RbHoP4O12 (space group P21/c) | ML-r2SCAN | electron band mass: 0.53 m_e
In0.125Ga0.875As0.1875Sb0.8125/In0.6875Ga0.3125As0.75Sb0.25 on InAs(001) | ML-HSE06 + SOC (remark: this method failed a lab check) | conduction band step from In0.125Ga0.875As0.1875Sb0.8125 to In0.6875Ga0.3125As0.75Sb0.25: -0.52 eV
Ca2Pb (space group P-3m1), (0001) slab | ML-r2SCAN | vacuum work function: 2.39 eV
Ba2CuInS4 (space group I-42m), Cu on the Ba site (CuBa) | ML-r2SCAN with HSE06 band edges (remark: further charges may be stable) | acceptor ionization energy (0/-): 0.50 eV
Ca2H5Ir (space group I4mm) | ML-r2SCAN | electron band mass: 0.69 m_e
Al4Cr3 (space group I4/mmm) | ML-r2SCAN | predicted bandgap energy: 0.00 eV
amorphous Al47Si34B19 oxynitride with 39% N | ML-r2SCAN with HSE06's shift (remark: a learned potential made the glass; this method failed a lab check) | predicted Eg (Tauc): 5.19 eV
Hf2NZnZr (space group Cmcm), neutral N vacancy (VN), N-rich chemical potentials | ML-r2SCAN | defect formation energy: 4.81 eV
H14N15O5 (space group P21) | ML-r2SCAN+rVV10 | electron band mass: 24.0 m_e
Au(001) on BaO-ended BaTiO3(001) (cubic perovskite structure) | ML-r2SCAN+rVV10 with HSE06 band edges | Schottky barrier height for electrons: 2.46 eV
Mg2O4Pb (space group P21/c) | ML-r2SCAN | hole eff. mass: 3.8 m_e
Li2NaSn (space group F-43m) | ML-r2SCAN | electron-phonon resistivity at 300 K: 22.7 uOhm cm
H5O6Rb2Sb (space group P-1), (10-2) slab | ML-RPBE | oxygen adsorption energy calculated with the RPBE functional: 3.00 eV
Cd4O21Ta6Zn2 (space group Fd-3m) | ML-r2SCAN+rVV10 | predicted bandgap energy: 2.98 eV
CuS2Se2TlY2 (space group C2/m) | ML-HSE06 | ε_inf: 6.84
Fr2MgZn2O4 (space group C2/m) | ML-HSE06 | predicted bandgap energy: 3.20 eV
Sc6Co16Si7 (space group Fm-3m), (111) surface | an ML model of the study of adsorption in HSE06+D4 (starting from r2SCAN's structures) | HSE06+D4 adsorption energy of hydrogen: -1.26 eV
CdCl5CsK2 (space group Immm), Sr substituting for Cs (SrCs) | an ML model of the study of a defect (r2SCAN+rVV10, against HSE06's band edges) (remark: further charges may be stable) | E_f(defect) at EF = (EV + EC)/2 for the most favorable chemical potentials: 0.52 eV
BrCl2F3Tc3 (space group P212121) | ML-r2SCAN | clamped-ion permittivity ε∞ computed with the r2SCAN functional: 5.14
ZrGe2O6 (space group C2/c), neutral O vacancy, O-rich | ML-r2SCAN | defect formation energy: 3.36 eV
K6Pu2O7 (space group P-1) | ML-r2SCAN | predicted bandgap energy: 1.02 eV
Bi2RuSc6 (space group P-62m) | ML-r2SCAN | bulk elastic modulus: 74 GPa
CoNiO8P2Sr (space group P-1) | ML-r2SCAN+U and HSE06 | ε(0): 8.4
SrV/HfO2 stack, with 2 interfacial O atoms per nm² | ML-r2SCAN (remark: a learned potential made the glass) | unrelaxed work of separation: 2.84 J/m²